Machine-learning estimates, not calculations

Within surrogate DFT (r2SCAN), vacancy-mediated tungsten diffusion on the zinc sublattice in zinc monoselenide (3- charge state) is found to have a migration barrier of 1.66 eV.

Within estimated hybrid DFT (HSE06), Te migration by the interstitial mechanism in YF3 in Pnma (orthorhombic, charge 0) is found to have a migration barrier of 0.66 eV.

Lu<sub>i</sub> diffusion in gallium mononitride (1+ charge state) was studied in ML-predicted hybrid DFT (HSE06), where its migration barrier equals 1.66 eV.

Co<sub>i</sub> diffusion in boron nitride in F-43m (zinc-blende, 1+ charge state) was studied in surrogate DFT (r2SCAN), where its migration barrier equals 1.33 eV.

Cr<sub>i</sub> diffusion in cadmium(II) telluride (1+ charge state) was studied in ML-DFT (r2SCAN), where its migration barrier equals 0.49 eV.

Within ML-estimated hybrid DFT (HSE06), Li migration by the vacancy mechanism in AlN in P63mc (wurtzite, on Al's site, paired with a vacancy of Al, charge -5) is found to have a migration barrier of 2.09 eV.

Within ML-predicted DFT (r2SCAN), vacancy-mediated aluminum diffusion on the indium sublattice in indium monophosphide (3- charge state) is found to have a migration barrier of 2.28 eV.

Within ML-estimated DFT (r2SCAN), vacancy-mediated sodium diffusion on the germanium sublattice in germanium (2- charge state) is found to have a migration barrier of 1.79 eV.

Within ML-DFT (r2SCAN), Zr<sub>i</sub> diffusion in lithium metatantalate in R3c (rhombohedral, 4+ charge state) is found to have a migration barrier of 3.51 eV.

Within estimated hybrid DFT (HSE06), Cd migration by the interstitial mechanism in Y2O3 in Ia-3 (bixbyite, charge +2) is found to have a migration barrier of 0.99 eV.

Vacancy-mediated fluorine diffusion on the oxygen sublattice in scandium sesquioxide in Ia-3 (bixbyite, 1+ charge state) was studied in surrogate DFT (r2SCAN), where its migration barrier equals 2.21 eV.

Within ML-hybrid DFT (HSE06), B<sub>i</sub> diffusion in InGaAs<sub>2</sub> in P-4m2 (ordered zinc-blende, 1- charge state) is found to have a migration barrier of 1.08 eV.

Zr<sub>i</sub> diffusion in gallium monoarsenide (4+ charge state) was studied in ML-estimated DFT (r2SCAN), where its migration barrier equals 2.03 eV.

Vacancy-mediated sulfur diffusion on the tantalum sublattice in tantalum(IV) carbide in Fm-3m (rock-salt) was studied in surrogate DFT (r2SCAN), where its migration barrier equals 5.04 eV.

Ag<sub>i</sub> diffusion in elemental silicon (neutral charge state) was studied in estimated DFT (r2SCAN), where its migration barrier equals 0.34 eV.

Within ML-hybrid DFT (HSE06), interstitial vanadium diffusion in lanthanum aluminium oxide in R-3c (rhombohedral, 3+ charge state) is found to have a migration barrier of 1.86 eV.